Estimates for ideal, clean interfaces

With ML-predicted r²SCAN+rVV10, we obtain for Pm-3m TmAu(110) on Fd-3m TiW(100) [bcc (100)] a W_sep of 2.91 J/m^2. With ML-predicted r²SCAN+rVV10, we obtain for a P6/mmm YCo5(0001)/Fm-3m gold(100) stack a W_sep of 3.29 J/m^2. Calculations on Al-terminated titanium aluminum carbide 312 (0001) with a platinum(111) overlayer with ML-predicted r²SCAN+rVV10 (remark: this method has passed no lab check, and failed one on pairs that react) yield a W_sep of 4.86 J/m^2. With ML-predicted r²SCAN+rVV10, we obtain for rutile-structured titanium dioxide (100) with a CuPd(110) overlayer (remark: this method failed a lab check: a work of adhesion's change between two substrates) a W_sep of 0.77 J/m^2. Calculations on a Pm-3m ScPd3(111)/P63mc molybdenum mononitride (11-20) stack with ML-predicted r²SCAN+rVV10 yield a W_sep of 3.5 J/m^2. Calculations on P63/mmc NiSb(10-10) on Fd-3m LaPt2(100) with ML-predicted r²SCAN+rVV10 yield a W_sep of 2.13 J/m^2. Calculations on I41/amd Mo2N(001) on P6/mmm YSi2(10-11) with ML-predicted r²SCAN+rVV10 yield a W_sep of 2.15 J/m^2. With ML-predicted r²SCAN+rVV10, we obtain for a R-3m Ba3As2O8(0001)/P-3m1 Ba5Nb4O15(0001) stack a W_sep of 1.51 J/m^2.